Estimates for ideal, clean interfaces

ML-predicted r²SCAN+rVV10 run on Sr(111) deposited on quartz-type SiO₂(0001) (remark: this method failed a lab check: a work of adhesion's change between two substrates) finished: work of separation = 0.35 J/m²
ML-predicted r²SCAN+rVV10 run on Mo₂GaC(101̄0) [P6₃/mmc]/CaO₂H₂(0001) [P3̄m1] (remark: this method failed a lab check: work of separation) finished: work of separation = 0.34 J/m²
ML-predicted r²SCAN+rVV10 run on Al(001) deposited on S-terminated Ti₂SC(0001) (remark: this method has passed no lab check, and failed one on pairs that react) finished: work of separation = 1.72 J/m²
ML-predicted r²SCAN+rVV10 run on BaCu₂S₂(001) [Pnma]/LaCuOSe(101) [P4/nmm] finished: work of separation = 1.43 J/m²
ML-predicted r²SCAN+rVV10 run on Nb(110) [Im3̄m]/SrRuO₃(010) [Pnma] finished: work of separation = 5.42 J/m²
ML-predicted r²SCAN+rVV10 run on I4/mcm V5Si3(100) on Fm-3m CsF(100) (remark: this method failed a lab check: work of separation) finished: work of separation = 0.96 J/m²
ML-predicted r²SCAN+rVV10 run on Ni(001) on Hf-ended HfB2(0001) (aluminium diboride structure) (remark: this method has passed no lab check, and failed one on pairs that react) finished: work of separation = 5.41 J/m²
ML-predicted r²SCAN+rVV10 run on ThRh₃(111) [Pm3̄m]/YSi(010) [Cmcm] finished: work of separation = 2.82 J/m²
ML-predicted r²SCAN+rVV10 run on HoTl(100) [Pm3̄m]/Ar(111) [Fm3̄m] (remark: this method failed a lab check: work of separation) finished: work of separation = 0.19 J/m²
ML-predicted r²SCAN+rVV10 run on Ba₂OTe(001) [P4/nmm]/SiO₂(110) [I4̄2d] finished: work of separation = 1.62 J/m²
ML-predicted r²SCAN+rVV10 run on Hf₃Al₃C₅(0001) [P6₃/mmc]/TiTe₂(0001) [P3̄m1] finished: work of separation = 1.56 J/m²
ML-predicted r²SCAN+rVV10 run on Cr₂AlC(0001) [P6₃/mmc]/Ti₆O(101̄0) [P3̄1c] finished: work of separation = 4.55 J/m²
ML-predicted r²SCAN+rVV10 run on HfB₁₂(100) [Fm3̄m]/HfO₂(100) [P4₂/nmc] (remark: this method failed a lab check: work of separation) finished: work of separation = 1.99 J/m²
ML-predicted r²SCAN+rVV10 run on Pm-3m TbZn(110) on P213 PtAl(110) finished: work of separation = 3.33 J/m²
ML-predicted r²SCAN+rVV10 run on C(110) [Fd3̄m]/InGaSb₂(100) [P4̄m2] [zincblende (110)] finished: work of separation = 2.58 J/m²
ML-predicted r²SCAN+rVV10 run on Cu₃Al(021) [Pmmn]/ScPt₃(100) [Pm3̄m] finished: work of separation = 3.75 J/m²